Machine-learning estimates, not calculations

ML-predicted HSE06 predicts that the Sn_Ga-Ta_Ga complex in wurtzite GaN (remark: shallow levels aren't counted) has a transition level for +3/+2 relative to the VBM of 2.03 eV.
ML-estimated HSE06 predicts that S on O's site next to Si on Hf's site in polar orthorhombic HfO2 (remark: shallow levels aren't counted) has a +6/+4 level, VBM-referenced of 1.01 eV.
ML-predicted HSE06 gives Zn on the Al site next to a Zn atom occupying an Al site in w-AlN (remark: shallow levels aren't counted) a location of ε(0/-1) above the valence band edge of 0.81 eV.
surrogate HSE06 predicts that La on Zr's site next to Zn on Hf's site in Hf0.5Zr0.5O2 in hafnia's polar orthorhombic form, with Hf and Zr in alternate (001) planes (remark: shallow levels aren't counted) has a +2/+1 level, VBM-referenced of 0.42 eV.
surrogate HSE06 predicts that Ti on the Mo sublattice as a nearest neighbour of Br on the S sublattice in bulk 2H-MoS2 (remark: shallow levels aren't counted) has a transition level above valence band (0/-1) of 0.18 eV.
estimated HSE06 gives Se in place of one Si atom next to an extra, interstitial Na atom in silicon (remark: shallow levels aren't counted) a ε(+2/+1) referenced to the valence band edge of 0.21 eV.
surrogate HSE06 gives F on O's site next to interstitial Fe in crystalline InGaZnO4, with Ga and Zn ordered in rows (remark: shallow levels aren't counted) a +2/+1 level relative to the VBM of 2.33 eV.
estimated HSE06 predicts that a nearest-neighbor pair of a Ni atom at an interstitial site and a Mn_i interstitial in zinc-blende GaAs (remark: shallow levels aren't counted) has a position of the +2/+1 level above the VBM of 0.27 eV.
ML-predicted HSE06 predicts that a nearest-neighbor pair of a Li_Mg substitution and Fe on the Mg site in rock-salt MgO (remark: shallow levels aren't counted) has a (0/-1) level measured from the valence band maximum of 3.88 eV.
surrogate HSE06 gives a nearest-neighbor pair of a lithium atom occupying a silicon site and carbon at a nitrogen site in β-Si3N4 (remark: shallow levels aren't counted) an energy of the +2/+1 transition above the valence band top of 0.74 eV.
ML-predicted HSE06 predicts that P substituting for Se beside Ag in place of one W atom in bulk 2H-WSe2 (remark: shallow levels aren't counted) has a transition level above valence band (0/-1) of 0.54 eV.
surrogate HSE06 predicts that a vacancy of O next to interstitial N in wurtzite ZnO (remark: shallow levels aren't counted) has a +1/-1 thermodynamic level (from VBM) of 2.36 eV.